Surrogate-model predictions

Hf(0001) (P63/mmc) with a Co2Si(101) (Pnma) overlayer by estimated r²SCAN+rVV10 => work of separation 5.28 J/m²
PdCu3(100) (Pm-3m) with a LaSb(100) (Fm-3m) overlayer by estimated r²SCAN+rVV10 => work of separation 2.07 J/m²
PdCu3(100) (Pm-3m) with an YB2(10-11) (P6/mmm) overlayer by estimated r²SCAN+rVV10 => work of separation 3.06 J/m²
Cmcm Hf3AlN(010) on Pnma LaCrO3(001) by estimated r²SCAN+rVV10 (remark: this method failed a lab check: work of separation) => work of separation 3.32 J/m²
Ga(010)/rutile-type GeO2(101) stack by estimated r²SCAN+rVV10 (remark: this method failed a lab check: a work of adhesion's change between two substrates) => work of separation 1.74 J/m²
ScPtSb(110) (F-43m) with a Co2B(110) (I4/mcm) overlayer by estimated r²SCAN+rVV10 (remark: this method failed a lab check: work of separation) => work of separation 3.16 J/m²
ScRh3(100) (Pm-3m) with a HgPo(100) (Fm-3m) overlayer by estimated r²SCAN+rVV10 => work of separation 2.81 J/m²
SrRuO3(010) (Pnma) with a SmRh(100) (Pm-3m) overlayer by estimated r²SCAN+rVV10 => work of separation 4.9 J/m²
HfMo2(100) (Fd-3m) with an YP(100) (Fm-3m) overlayer by estimated r²SCAN+rVV10 => work of separation 2.43 J/m²
I-42d AgGaSe2(101) on Fm-3m SrSe(100) by estimated r²SCAN+rVV10 => work of separation 0.42 J/m²
SrF2(110) (Fm-3m) with a CaSnO3(10-14) (R-3) overlayer by estimated r²SCAN+rVV10 => work of separation 1.19 J/m²
Pnma Ca2Sn(001) on Imm2 SrSi6N8(010) by estimated r²SCAN+rVV10 => work of separation 1.7 J/m²